Predictions of a model fitted to DFT for known or invented materials.

Crystal  Space group  Theory  Remark  Result
Ag2GeTe3  P2/m, #10  ML-HSE06  -  predicted bandgap 0.0 eV
Na(110) on MoN(10−11) (δ-MoN structure)  -  ML-r²SCAN+rVV10  this method failed a lab check  separation work 1.4 J/m2
Y4Pt5Zn  Pm, #6  ML-r²SCAN  -  predicted bandgap 0.0 eV
tetragonal HfO2(100)/rhombohedral YOF(0001) stack  -  ML-r²SCAN+rVV10  this method failed a lab check  ideal work of separation (W_sep) 1.3 J/m2
H19C18N8O9  C2/m, #12  ML-r²SCAN  -  static dielectric constant κ 4.8
single-layer SnSe supported on Sn(100)  -  ML-r²SCAN+rVV10 with HSE06 band edges  this method failed a lab check  n-type barrier height 0.7 eV
Sn in Ru at 800 K  -  ML-r²SCAN  -  grain boundary segregation free energy -0.7 eV
Sr2AuIn5  Cmcm, #63  ML-r²SCAN  -  predicted bandgap 0.0 eV